crystal & symmetry & theory & calculated density [g/cm3] \\
\hline
InMn₂AsTe₂ & P4/nmm & ML-r²SCAN+rVV10 & 5.7 \\